| Compound | Space group | Case | Method | Result |
|---|---|---|---|---|
| PtSeS | R3̄m | - | ML-r²SCAN+rVV10 | effective hole mass 1.05 mₑ |
| Te₈H₈BrNO | P1̄ | - | ML-r²SCAN+rVV10 | effective hole mass 1.08 mₑ |
| SnCu₂Tl₃F₁₂ | P2₁/m | - | ML-r2SCAN | effective hole mass 8.4 mₑ |
| PbSn₂S₃ | Cmcm | carriers: both | ML-HSE06 with spin-orbit coupling where it matters, averaged at 300 K | direction-averaged hole mass from HSE06 0.220 mₑ |